ML estimates for materials that may not exist (not first-principles results).

tetragonal Sr2Sn4AgAu3 (I4mm) / ML-DFT-r2SCAN / maximum ρλ over the transport axes: 25.8 ×10⁻¹⁶ Ω m²
trigonal Ti5VFe2Ge2B2 (P3m1) / ML-DFT-r2SCAN / largest atomic magnetic moment: 2.23 μ_B